Estimates for ideal, clean interfaces

crystal & functional & remark & work of separation [J/m²] \\
\hline
cubic Pt(110) on hexagonal Ti2GaN(0001) & ML-r2SCAN+rVV10 & - & 6.2 \\
hexagonal Ho(0001) on orthorhombic HfSi(110) & ML-r2SCAN+rVV10 & - & 2.88 \\
cubic ScPd3(110) on cubic InSb(110) & ML-r2SCAN+rVV10 & this method failed a lab check: work of separation & 2.27 \\
cubic Ir(100) on tetragonal Mo2N(001) & ML-r2SCAN+rVV10 & - & 4.77 \\
cubic YB12(100) on cubic V(100) & ML-r2SCAN+rVV10 & - & 5.78 \\
orthorhombic Bi2GeO5(100) on cubic ZnS(111)B & ML-r2SCAN+rVV10 & - & 0.88 \\
hexagonal Pd2Ge(10-10) on cubic Pd(111) & ML-r2SCAN+rVV10 & - & 3.34 \\
Os(0001)/N-terminated Ta2N(−12−11) (ε-Fe2N structure) & ML-r2SCAN+rVV10 & this method has passed no lab check, and failed one on pairs that react & 4.45 \\
W(111) (Pm-3n) on hexagonal LaCu2(0001) & ML-r2SCAN+rVV10 & - & 4.55 \\
CoAl(110) on Nb2C(01−11) (anti-CdI2 structure) & ML-r2SCAN+rVV10 & this method has passed no lab check, and failed one on pairs that react & 3.55 \\
cubic Au(111) on rhombohedral B(10-11) & ML-r2SCAN+rVV10 & this method failed a lab check: work of separation & 2.75 \\
tetragonal NbPd3(101) on trigonal Sb2Te(0001) & ML-r2SCAN+rVV10 & - & 2.96 \\
tetragonal SnO2(100) on tetragonal Sr2ZnN2(001) & ML-r2SCAN+rVV10 & - & 1 \\
monoclinic Ni3Sn4(100) on cubic RuAl(110) & ML-r2SCAN+rVV10 & - & 3.26 \\
tetragonal SnO(001) on cubic MgIn2S4(100) & ML-r2SCAN+rVV10 & - & 0.29 \\
hexagonal Ti2GaN(10-10) on hexagonal Zr3Al3C5(0001) & ML-r2SCAN+rVV10 & - & 1.63 \\